Properties predicted by machine learning for real and hypothetical materials (not calculations).

When MgCl2 in Pa-3 is calculated with ML-r2SCAN, the phonon contribution to the static permittivity is 3.92.
We ran ML-r2SCAN+U and HSE06 on Ca2SrFeSi4O12 in C2 and found that its phonon contribution to the static permittivity is 5.8.
When VF3 in P-1 is calculated with ML-r2SCAN+U+rVV10 and HSE06, the phonon contribution to the static permittivity is 3.33.
We ran ML-r2SCAN on K2TlCl3F12 in I4/mcm and found that its phonon contribution to the static permittivity is 4.59.
We ran ML-r2SCAN and r2SCAN+rVV10 on ZrUMoO8 in P3m1, no. 156 and found that its phonon contribution to the static permittivity is 8.2.
When Al2TeSe6 in P321, no. 150 is calculated with ML-r2SCAN, the phonon contribution to the static permittivity is 6.6.
We ran ML-r2SCAN on BaMoO4 in I4_1/a, no. 88 and found that its phonon contribution to the static permittivity is 6.2.
When LuZn8Co15S32 in R-3m, no. 166 is calculated with ML-r2SCAN and r2SCAN+rVV10, the phonon contribution to the static permittivity is 1.11.
When C6H4Cl2N2ZrS in Pmma, no. 51 is calculated with ML-r2SCAN+rVV10 and HSE06, the phonon contribution to the static permittivity is 2.03.
We ran ML-r2SCAN and r2SCAN+rVV10 on Ba2Ag2SbP in P-6m2, no. 187 and found that its phonon contribution to the static permittivity is 9.4.
We ran ML-r2SCAN and r2SCAN+rVV10 on Ge4H13 in R3, no. 146 and found that its phonon contribution to the static permittivity is 1.54.
We ran ML-r2SCAN and r2SCAN+rVV10 on RbKMoSe4 in Cc, no. 9 and found that its phonon contribution to the static permittivity is 3.16.
We ran ML-r2SCAN on KCeGeS4 in P2_1, no. 4 and found that its phonon contribution to the static permittivity is 6.2.
We ran ML-r2SCAN and r2SCAN+rVV10 on Rb2P2S6 in Immm, no. 71 and found that its phonon contribution to the static permittivity is 2.55.
When K2Sb2S6 in Immm is calculated with ML-r2SCAN and r2SCAN+rVV10, the phonon contribution to the static permittivity is 10.5.
We ran ML-r2SCAN on Ba2GeO4 in P2_1/m, no. 11 and found that its phonon contribution to the static permittivity is 10.0.
We ran ML-r2SCAN on ZnBrCN in R3m, no. 160 and found that its phonon contribution to the static permittivity is 1.90.
When PbMnSi2O6 in C2/c, no. 15 is calculated with ML-r2SCAN+U and HSE06, the phonon contribution to the static permittivity is 9.5.
When BaSrZnAs2 in Cmc2_1, no. 36 is calculated with ML-r2SCAN and r2SCAN+rVV10, the phonon contribution to the static permittivity is 7.9.
We ran ML-r2SCAN and r2SCAN+rVV10 on SrBi2Se4 in R-3m and found that its phonon contribution to the static permittivity is 24.3.
When K2ZrTiPb2O7 in C2, no. 5 is calculated with ML-r2SCAN, the phonon contribution to the static permittivity is 21.7.
We ran ML-r2SCAN on AgScO2 in R-3m, no. 166 and found that its phonon contribution to the static permittivity is 6.7.
We ran ML-r2SCAN on SrPbCdO4 in P2/m, no. 10 and found that its phonon contribution to the static permittivity is 10.0.
When CaB3AsO10 in R-3, no. 148 is calculated with ML-r2SCAN, the phonon contribution to the static permittivity is 4.9.
When NaMgCoF6 in P312 is calculated with ML-r2SCAN+U and HSE06, the phonon contribution to the static permittivity is 2.53.
We ran ML-r2SCAN on LuLa2O4I in P4/mmm, no. 123 and found that its phonon contribution to the static permittivity is 14.4.
We ran ML-PBEsol+U on CoAl3O6 in Pc, no. 7 and found that its phonon contribution to the static permittivity is 6.6.
When Fr2KCrAgF8 in Cm, no. 8 is calculated with ML-r2SCAN and HSE06, the phonon contribution to the static permittivity is 5.0.
We ran ML-r2SCAN and r2SCAN+rVV10 on Bi4S9O8 in P222_1, no. 17 and found that its phonon contribution to the static permittivity is 16.5.
When NaYI2Br2O12 in Cmmm, no. 65 is calculated with ML-r2SCAN+rVV10 and HSE06, the phonon contribution to the static permittivity is 6.3.
When Sr2B2O5 in P2_1/c, no. 14 is calculated with ML-r2SCAN, the phonon contribution to the static permittivity is 4.8.
When Sr6YAl(BO3)6 in R-3, no. 148 is calculated with ML-r2SCAN, the phonon contribution to the static permittivity is 7.2.